ML-evGW0 gives Sc2Te2Se (P3112) a predicted band gap of 1.24 eV. ML-HSE06+D3 predicts that Mo6Y2DySr2Se13 (R-3) (remark: 4f levels left out) has a predicted band gap of 1.52 eV. ML-G0W0 with spin-orbit coupling gives NaI (P4/nmm) a predicted band gap of 5.78 eV. ML-HSE06 predicts that BiSi2Se6 (P-1) has a predicted band gap of 1.92 eV. ML-GW (G0W0@r2SCAN) gives CrO3 (P2_1/m) a predicted band gap of 3.57 eV. ML-HSE06 predicts that SrCaMgP2 (C2) has a predicted band gap of 1.88 eV. ML-HSE06 predicts that Na2CsGaF6 (R3) has a predicted band gap of 8.24 eV. ML-GW (G0W0@r2SCAN) gives ordered Hf0.125Ti0.875Zn2O4 (C2/m) a predicted band gap of 3.97 eV. ML-HSE06 predicts that LaLu23Sr12O48 (Cm) has a predicted band gap of 4.78 eV. ML-HSE06 predicts that RuTl2Br5F (I4mm) has a predicted band gap of 1.50 eV. ML-GW (G0W0@HSE06) gives In6CdMg2Si3As12 (P-1) a predicted band gap of 1.33 eV. ML-HSE06 predicts that Zn2Si3O8 (P4_332) has a predicted band gap of 6.08 eV. ML-HSE06 predicts that PuCsNa2Cl6 (R3) has a predicted band gap of 3.72 eV. ML-HSE06 gives VRbN2 (Pbca) a predicted band gap of 1.84 eV. ML-HSE06 gives Pt12Zr3LiCs2 (R-3m) a predicted band gap of 0.00 eV. ML-HSE06 predicts that MnBaSi2S6 (C2/c) has a predicted band gap of 3.21 eV.